ML estimates for materials that may not exist (not simulated directly)

Calculations on the triclinic Mg$_{13}$MnGa$_{14}$Ge$_7$N$_{33}$(12-1) surface [P-1, #2] with ML-DFT-PBEsol yield an ionisation energy of 4.20 eV. With ML-r2SCAN+rVV10, we obtain for the triclinic C$_{24}$H$_{22}$CuN$_4$O$_8$(1-10) surface [P-1, #2] an ionisation energy of 5.38 eV. With ML-r2SCAN+rVV10, we obtain for the (110) surface of Tl2Sb2SeS3 [P-1] an ionisation energy of 4.93 eV. With ML-r2SCAN+rVV10, we obtain for the cubic ordered In$_{0.875}$Al$_{0.125}$As(211) surface [F-43m, #216] an ionisation energy of 5.02 eV. Calculations on the (131) surface of Ca2GeSe4 [Ama2] with ML-r2SCAN+rVV10 yield an ionisation energy of 5.64 eV. Calculations on the (010) surface of CsWReO7 [Cmc21] with ML-r2SCAN+U+rVV10 yield an ionisation energy of 6.11 eV. Calculations on the cubic Ca$_2$AlRuO$_6$(211) surface [Fm-3m, #225] with ML-DFT-r2SCAN yield an ionisation energy of 5.40 eV. With ML-DFT-r2SCAN, we obtain for the (110) surface of Sn3Sb4 [P-43m] an ionisation energy of 4.72 eV. Calculations on the monoclinic NaBaBeAlS$_4$(010) surface [Pc, #7] with ML-DFT-r2SCAN yield an ionisation energy of 5.45 eV. With ML-r2SCAN+rVV10, we obtain for the rhombohedral Cs$_3$AsSe$_3$(11-20) surface [R3m, #160] an ionisation energy of 3.46 eV. With ML-DFT-r2SCAN, we obtain for the monoclinic K$_3$CuMg$_2$F$_9$(010) surface [C2/m, #12] an ionisation energy of 6.02 eV. With ML-r2SCAN+rVV10, we obtain for the trigonal Sr$_2$Ga$_2$Se$_5$(10-10) surface [P-3m1, #164] an ionisation energy of 4.83 eV. Calculations on the (110) surface of Cu2MgO4 [Pbcm] with ML-DFT-r2SCAN yield an ionisation energy of 6.63 eV. Calculations on the rhombohedral BaCu$_2$MnHPO$_2$F$_2$(11-20) surface [R3m, #160] with ML-DFT-r2SCAN yield an ionisation energy of 3.98 eV. Calculations on the rhombohedral Al$_6$Ge$_5$(01-12) surface [R-3c, #167] with ML-DFT-r2SCAN yield an ionisation energy of 4.69 eV. With ML-r2SCAN+rVV10, we obtain for the (010) surface of CaZn4CdPt4Se10 [Pmn21] an ionisation energy of 5.02 eV.